compound, symmetry, system, theory, remark, result
CaSe(100) surface, "Fm-3m, no. 225", from the bulk band edges, ML-r²SCAN+rVV10, -, E_vac − E_VBM 4.97 eV
amorphous Sm0.8Sc0.2O1.5 on InGaAs2, -, -, ML-r²SCAN with hybrid band edges, a learned potential made the glass; this method failed a lab check; 4f levels left out, "conduction band offset (CBO, Sm0.8Sc0.2O1.5 minus InGaAs2) 2.52 eV"
Ru5Co15Cr4Hf24(101) surface, "Immm, no. 71", -, an ML model of the study of adsorption in HSE06 (starting from r²SCAN's structures), -, E_ads of CO (HSE06) -2.84 eV
BaSb4In2Sc, "R-3m, no. 166", -, ML-DFT (r2SCAN), -, predicted energy gap 0.00 eV
Ca2GeO4, I4/mmm, (102) surface, ML-DFT (r2SCAN), -, r2SCAN-calculated hydrogen adsorption energy ΔE_H 0.02 eV
Sc2FeGa3, P-1, -, ML-DFT (r2SCAN), without LO-TO splitting, ω_max(Γ) 283 cm^-1
Mg5Cd5Te4Se6, P21, "Mg migration by the vacancy mechanism, charge: 2, path: the easiest", ML-r²SCAN+rVV10 on a learned potential's paths, -, migration energy barrier 0.84 eV
VBaRbCl6, "P312, no. 149", -, ML-r²SCAN+U+rVV10, -, hole effective mass m_p* 14.2 m₀
Cs2Ca7Sn2S10, P21/c, -, ML-HSE06+D3, -, predicted energy gap 2.12 eV
C, "R-3m, no. 166", dilute Si impurity, ML-r²SCAN+rVV10, -, solution energy relative to the elemental solute 4.34 eV
amorphous La61Zn39 oxide, -, -, ML-r²SCAN with HSE06's shift, a learned potential made the glass; this method failed a lab check, predicted Tauc gap energy E_T 4.12 eV
amorphous In0.53Sn0.24Zn0.23O1.505, -, -, ML-r²SCAN with HSE06's shift, a learned potential made the glass; this method failed a lab check, predicted Tauc gap energy E_T 2.02 eV